Surrogate-model predictions

We ran ML-predicted r2SCAN+rVV10 on Fm-3m Rh(110) on R-3c GaBO3(10-11) (remark: this method failed a lab check: work of separation) and found that its work per unit area to separate the interface into two free surfaces is 1.21 J/m^2.

We ran ML-predicted r2SCAN+rVV10 on cubic FeRh(100) deposited on cubic YRh$_2$(110) and found that its work per unit area to separate the interface into two free surfaces is 4.29 J/m^2.